# Approximate values from a learned model for possibly hypothetical materials (not calculations)

Calculations on 1L-h-BN in contact with Ir(110) with ML-r²SCAN+rVV10 yield a rigid work of separation of 1.02 J/m^2.

Calculations on the Zn4Ca5 (1 0 0) surface (C2/m, no. 12) with ML-DFT-r2SCAN yield a work function Φ of 2.75 eV.

With ML-r²SCAN+D3, we obtain for amorphous As36Sb6Se49Te9 (remark: a learned potential made the glass) an estimated gap without tail states of 1.51 eV.

Calculations on Fe8Ga2USi2Sb (R-3m, no. 166) with ML-DFT-r2SCAN yield a plasma energy of 2.54 eV.

With ML-r²SCAN+rVV10, we obtain for AgNa2As (Pnma, no. 62) an estimated VBM–CBM gap of 0.92 eV.

With ML-DFT-r2SCAN, we obtain for a neutral missing H atom in C26H40O2 (P-1, no. 2) (H-rich) a formation energy of 1.63 eV.

With ML-DFT-r2SCAN, we obtain for Hf2Sc2TaMn2B18 (Pmmm) a B0 of 236 GPa.

Calculations on C22H32S4 (P-1, no. 2) (temperature: 300) with ML-r²SCAN+rVV10 yield a direction-averaged phonon thermal conductivity of the isotopically pure crystal at 300 K from the Boltzmann transport equation with r2SCAN of 1.58 W/m·K.